## Cr$_{5}$O$_{12}$ (P4$_{2}$/mmc), interstitial Cr, in the growth that favours it most
ML-r²SCAN with HSE06 band edges results
remark: further charges may be stable
E$_{form}$ (E$_{F}$ at midgap): 2.2 eV

## BiI$_{5}$Sn (C2/m), H in an interstitial position
an ML model of the study of a defect (r²SCAN+rVV10, against HSE06's band edges) results
remark: further charges may be stable
ΔE$_{f}$ of the defect at midgap under optimal growth conditions for its formation: 1.7 eV

## InAlSb2 (P-4m2), interstitial H, in the growth that favours it most
ML-r²SCAN+rVV10 with HSE06 band edges results
remark: further charges may be stable
E$_{form}$ (E$_{F}$ at midgap): 1.7 eV

## HgP$_{2}$ (Pna2$_{1}$), H in an interstitial position, in the growth that favours it most
ML-r²SCAN with HSE06 band edges results
remark: further charges may be stable
E$_{form}$ (E$_{F}$ at midgap): 1.5 eV

## Ca2GeO4 (Pna21), interstitial B, in the growth that favours it most
ML-r²SCAN with HSE06 band edges results
remark: further charges may be stable
E$_{form}$ (E$_{F}$ at midgap): 2.2 eV

## TlVTeO6 (Ima2), O vacancy, in the growth that favours it most
ML-r²SCAN with HSE06 band edges results
remark: further charges may be stable
E$_{form}$ (E$_{F}$ at midgap): 0.5 eV

## Ba$_{2}$Se$_{3}$Zn (Pnma), Zn vacancy
an ML model of the study of a defect (r²SCAN+rVV10, against HSE06's band edges) results
remark: further charges may be stable
ΔE$_{f}$ of the defect at midgap under optimal growth conditions for its formation: 0.2 eV

## Ca$_{2}$O$_{4}$Si (I4/mmm), F in an interstitial position
an ML model of the study of a defect (r²SCAN, against HSE06's band edges) results
remark: further charges may be stable
ΔE$_{f}$ of the defect at midgap under optimal growth conditions for its formation: 2.4 eV